A fitted model's guesses

When As6 Cr3 Mn1 O24 [P1, no. 1] is calculated with ML-r2SCAN+U, the linear pressure coefficient of Eg is 17 meV/GPa.
When SrScSbO [Pmc21] is calculated with ML-r2SCAN meta-GGA, the linear pressure coefficient of Eg is -15 meV/GPa.